Task: estimate the ML-r²SCAN+rVV10 result for orthorhombic P₂O₅(100) on top of tetragonal ZrO₂(001) (remark: this method failed a lab check).
Answer: work of separation 0.5 J/m2

Task: estimate the ML-r²SCAN+rVV10 result for half-Heusler NbFeSb(110) on top of orthorhombic BeSiN₂(010) (remark: this method failed a lab check).
Answer: work of separation 2.1 J/m2

Q: What does ML-r²SCAN+rVV10 give for cubic TmMg(100) on top of cubic CdF₂(111), coincidence cell 3 (remark: this method failed a lab check)?
A: The work of separation is 3.6 J/m2.

Q: What does ML-r²SCAN+rVV10 give for orthorhombic Pd₂B(101) on top of orthorhombic Ba₂ZnAs₂(010) (remark: this method failed a lab check)?
A: The work of separation is 1.4 J/m2.

Task: estimate the ML-r²SCAN+rVV10 result for hexagonal BN(0001) on top of rhombohedral Al₂O₃(0001), coincidence cell 2 (remark: this method failed a lab check).
Answer: work of separation 0.5 J/m2

Q: What does ML-r²SCAN+rVV10 give for cubic CdF₂(110) on top of rhombohedral NaLuS₂(101̄4) (remark: this method failed a lab check)?
A: The work of separation is 1.4 J/m2.

Q: What does ML-r²SCAN+rVV10 give for fcc Pt(111) on top of cubic SiC₂N₄(111) (remark: this method failed a lab check)?
A: The work of separation is 1.2 J/m2.

Q: What does ML-r²SCAN+rVV10 give for fcc Al(110) on top of tetragonal Nb₃B₂(100) (remark: this method failed a lab check)?
A: The work of separation is 3.9 J/m2.

Task: estimate the ML-r²SCAN+rVV10 result for cubic RbBr(110) on top of cubic CaS(100) (remark: this method failed a lab check).
Answer: work of separation 0.3 J/m2

Q: What does ML-r²SCAN+rVV10 give for P63/mmc PtSb(10-10) on Pnnm FeSe2(101) (remark: this method failed a lab check)?
A: The work of separation is 0.8 J/m2.

Q: What does ML-r²SCAN+rVV10 give for cubic Co₂MnSi(211) on top of L12 VIr₃(110) (remark: this method failed a lab check)?
A: The work of separation is 5.5 J/m2.

Q: What does ML-r²SCAN+rVV10 give for SnSe(010) (Cmcm) on top of cubic BaZrO₃(100), coincidence cell 2 (remark: this method failed a lab check)?
A: The work of separation is 0.6 J/m2.